Q: What does ML-DFT (PBEsol) give for the (10-11) surface of Fe2Pb3AgAl6 [P-3m1]?
A: The γ_surf is 0.80 J/m².

Task: estimate the ML-r2SCAN meta-GGA result for a Cd1 Ho1 Li1 P2(01-11) slab [P3m1, trigonal].
Answer: γ_surf 0.69 J/m²

Q: What does ML-r2SCAN meta-GGA give for a Be2 Ge1 O7 Y2(201) slab [P-42_1m, tetragonal]?
A: The γ_surf is 1.36 J/m².

Task: estimate the ML-r2SCAN meta-GGA result for a Ca7 Ga16 Ge1(10-12) slab [P6/mmm, hexagonal].
Answer: γ_surf 0.82 J/m²